Machine-learning estimates, not calculations

ML-predicted HSE06 run on monoclinic HfO2 [P21/c], Sr on Hf's site next to interstitial K finished: binding energy (positive if they attract) (Sr_Hf(-2) + K_i(+1) → Sr_Hf–K_i(-1)) = 0.72 eV
surrogate HSE06 run on α-Al2O3 [R-3c], Be on Al's site next to Fe on Al's site finished: binding energy (positive if they attract) (Fermi level at mid-gap) = 0.21 eV